{"compound": "Ba₅Hf₃MgCr₃SeO₂₄", "space_group": "P1̄", "method": "ML-HSE", "predicted VBM–CBM gap [eV]": 3.67}
{"compound": "BaSm2ZnSe5", "space_group": "I4/mcm", "method": "ML-HSE", "remark": "4f levels left out", "predicted VBM–CBM gap [eV]": 1.56}
{"compound": "In₂HgSe₂S₂", "space_group": "P1", "method": "ML-HSE06+D3", "predicted VBM–CBM gap [eV]": 1.81}
{"compound": "InGa2P3", "space_group": "I-4m2", "method": "ML-HSE", "predicted VBM–CBM gap [eV]": 2.02}
{"compound": "CuBrF₂", "space_group": "Pm", "method": "ML-HSE", "predicted VBM–CBM gap [eV]": 0.47}
{"compound": "SrPu(PO₄)₂", "space_group": "C2/m", "method": "ML-HSE", "predicted VBM–CBM gap [eV]": 3.11}
{"compound": "Zn₂Re₂O₇", "space_group": "Fd3̄m", "method": "ML-HSE", "predicted VBM–CBM gap [eV]": 0.06}
{"compound": "MnRh₆Pd", "space_group": "P4/mmm", "method": "ML-HSE", "predicted VBM–CBM gap [eV]": 0.00}
{"compound": "NaAgZn4Al2O8", "space_group": "Pc", "method": "ML-HSE", "predicted VBM–CBM gap [eV]": 2.67}
{"compound": "KInS₂", "space_group": "P6₃/mmc", "method": "ML-HSE", "predicted VBM–CBM gap [eV]": 2.93}
{"compound": "Au(NO₃)(OH)₂", "space_group": "P2₁", "method": "ML-HSE", "predicted VBM–CBM gap [eV]": 3.76}
{"compound": "TiCuPd₄Rh₄Au₆", "space_group": "P2₁", "method": "ML-HSE", "predicted VBM–CBM gap [eV]": 0.00}
{"compound": "Sb₁₆TiO₁₉(SO₃)₇", "space_group": "P1", "method": "ML-HSE", "predicted VBM–CBM gap [eV]": 3.40}
{"compound": "Ca₉Bi₃PN₂", "space_group": "P4̄2m", "method": "an ML model of an optimally tuned hybrid with spin-orbit coupling", "predicted VBM–CBM gap [eV]": 1.15}
{"compound": "Na₂AgTaSe₄", "space_group": "P4̄2m", "method": "ML-HSE", "predicted VBM–CBM gap [eV]": 3.07}
{"compound": "Sr₄Sb₂O", "space_group": "P2₁/m", "method": "ML-HSE", "predicted VBM–CBM gap [eV]": 1.28}
{"compound": "La₄Pt₂ThTe₈", "space_group": "I4̄", "method": "ML-HSE", "predicted VBM–CBM gap [eV]": 1.35}
{"compound": "Li₃PaPu₂S₆", "space_group": "C2/m", "method": "ML-HSE", "predicted VBM–CBM gap [eV]": 0.00}
{"compound": "KHgF₃", "space_group": "Pm3̄m", "method": "ML-HSE", "predicted VBM–CBM gap [eV]": 2.44}
{"compound": "Ir2Pt", "space_group": "P-3m1", "method": "ML-HSE", "predicted VBM–CBM gap [eV]": 0.00}
{"compound": "Li₄Zr₃S₈", "space_group": "R3̄m", "method": "ML-G0W0 with spin-orbit coupling", "predicted VBM–CBM gap [eV]": 2.13}
{"compound": "ZnCrO₄", "space_group": "P2₁2₁2₁", "method": "ML-HSE", "predicted VBM–CBM gap [eV]": 3.74}
{"compound": "ZnAu2O4", "space_group": "Fd-3m", "method": "ML-HSE", "predicted VBM–CBM gap [eV]": 2.40}
{"compound": "LiSc₂HO₃", "space_group": "P1", "method": "ML-HSE", "predicted VBM–CBM gap [eV]": 5.07}
{"compound": "Li₅NpAl₂Ga₂Se₁₀", "space_group": "P1̄", "method": "ML-HSE", "predicted VBM–CBM gap [eV]": 2.50}
{"compound": "Mg3Ti6As6P6O44", "space_group": "P-1", "method": "ML-HSE", "predicted VBM–CBM gap [eV]": 4.07}
{"compound": "AgCuSi₂", "space_group": "Cmcm", "method": "ML-HSE", "predicted VBM–CBM gap [eV]": 0.00}
{"compound": "CuGa(SO₄)₂", "space_group": "C2/m", "method": "ML-HSE", "predicted VBM–CBM gap [eV]": 3.75}
{"compound": "In₃CrF₆", "space_group": "Fm3̄m", "method": "ML-HSE", "predicted VBM–CBM gap [eV]": 2.54}
{"compound": "C₂H₂ClN₃", "space_group": "P4̄2m", "method": "ML-HSE", "predicted VBM–CBM gap [eV]": 5.69}
{"compound": "MgMnSe₂", "space_group": "C222₁", "method": "ML-HSE", "predicted VBM–CBM gap [eV]": 3.41}
{"compound": "Ba6Ti3Nb4O22", "space_group": "Imma", "method": "ML-HSE", "predicted VBM–CBM gap [eV]": 3.42}